CuCrO4 (copper chromate) (space group C2/c, #15) / ML-r²SCAN / bulk modulus −V(∂P/∂V): 21 GPa